Learned estimates of DFT results for real and hypothetical materials (not calculations):

With ML-r2SCAN+rVV10 with HSE06 band edges, we obtain for the Co_{Zn} defect in ordered Cd0.5Zn0.5Te [P3m1] (remark: further charges may be stable) a donor ionization energy (+1/0) of 1.93 eV.
Calculations on CaSr2Mg3 [P4/mmm] with ML-r²SCAN yield a volumetric mass density of 2.26 g/cm3.
Calculations on ordered AgAl0.5Ga0.5O2 [C2/m] with ML-DD-r2SCANH with spin-orbit coupling yield a DD-r²SCANH Eg(min. direct) − Eg(fundamental) of 0.870 eV.
Calculations on SrV4O11 [P6322] with ML-r2SCAN shifted to the HSE06 gap yield a zero-frequency electronic refractive index of 2.20.
Calculations on ZnIn2O4 [Fd-3m] (at 300 K) with ML-r²SCAN yield a specific-heat-weighted anharmonic phonon linewidth in percent of frequency of 1.50.
With ML-r²SCAN, we obtain for BaSrGe [Pnma] a TD of 181 K.
Calculations on Hf3Zr9MnN14 [P4/mmm] with ML-r²SCAN yield a R at λ = 633 nm of 77.1 %.
With ML-r²SCAN, we obtain for Si3Au4Bi [I4/mmm] a transverse speed of sound of 1.28 km/s.
With ML-r2SCAN+rVV10, we obtain for Y4CaSbTe2 [P2/m] a λ × ρ0 of 24.5 ×10⁻¹⁶ Ω m².
Calculations on Na4CrTa3S8 [R-3] with ML-r2SCAN shifted to the HSE06 gap yield an optical birefringence at 589 nm of 1.08.
With ML-r²SCAN, we obtain for ZrAl3VSi4 [P4/nmm] a universal anisotropy of 0.179.
Calculations on La2Y6Mg2In12Hg3 [P-4] with ML-r²SCAN yield a Poisson's ratio (μ) of 0.280.
With ML-r2SCAN+U, we obtain for VPd2F9 [P321] an estimated dE_g^dir/d ln V of 0.50 eV.
Calculations on LiTlSn2Cl6 [R3] with ML-r2SCAN+rVV10 yield a volumetric mass density of 3.89 g/cm3.
Calculations on Ti3Co2Mn3 [Cmcm] with ML-r²SCAN yield a logarithmic volume derivative of the magnetic moment of 2.02.
With ML-r²SCAN, we obtain for CaYHg2Au4 [P4/mmm] a N(EF) with SOC of 0.421 per eV per atom.